compound  space group  system  method  remark  result
NiZn5  P-62m, no. 189  -  ML-r²SCAN+rVV10  -  shear modulus 55 GPa
Im-3m Fe(110) on P42/mnm CoF2(100)  -  -  ML-r²SCAN+rVV10  this method failed a lab check  work of separation 1.5 J/m²
Hg0.125Cd0.875S/GaSb on InP(001)  -  -  ML-HSE06 + spin-orbit coupling  this method failed a lab check  electron barrier from the first layer into the second 0.9 eV
Ba2Fe4Ge2Te9S3  I-4, no. 82  -  ML-DFT-r2SCAN  -  estimated band gap 0.5 eV
Pnma BaCu2Se2(001) on Pm-3m SrMg(110)  -  -  ML-r²SCAN+rVV10  this method failed a lab check  work of separation 2.0 J/m²
Na2CuPd2O6  C2/m  -  ML-r²SCAN+U  -  formation energy -1.0 eV/atom
Ra3Hf4Fe6GeSe21  P-1  -  ML-DFT-HSE06  -  estimated band gap 1.2 eV
InAs0.5625P0.4375/In0.625Al0.25Ga0.125As on AlP0.0625Sb0.9375(001)  -  -  ML-HSE06 + spin-orbit coupling  this method failed a lab check  electron barrier from the first layer into the second 0.1 eV
orthorhombic P(010) covered by cubic KMgF3(110)  -  -  ML-r²SCAN+rVV10 with HSE06 band edges  -  valence offset (film less substrate) -6.0 eV
La3BeInS7  P6_3, no. 173  -  ML-DFT-r2SCAN  without LO-TO splitting  highest zone-center phonon 501 cm-1
Mg11Mn7Fe2GaRhTiPd7O40  R3m  -  ML-r²SCAN+U  -  estimated band gap 0.4 eV
TiPdGe on AlGaN2(10-10)  -  -  ML-DFT-r2SCAN  -  interface energy 0.7 J/m²
CdSe  F-43m, no. 216  substitutional Au on the Se site  ML-r²SCAN+rVV10 with HSE06 band edges  further charges may be stable  transition level above valence band (+1/0) 1.0 eV
MgSe/Al0.9375Ga0.0625As0.3125Sb0.6875 on InP(001)  -  -  ML-HSE06 + spin-orbit coupling  this method failed a lab check  hole barrier from the first layer into the second -2.2 eV
ordered ZnTe0.25Se0.75  R3m, no. 160  neutral Se monovacancy, selenium chemical potential at its upper limit  ML-DFT-r2SCAN  -  formation energy 3.8 eV
cubic GaSb(110) covered by cubic Mo3Si(110)  -  -  ML-r²SCAN+rVV10 with HSE06 band edges  this method failed a lab check  electron barrier 0.5 eV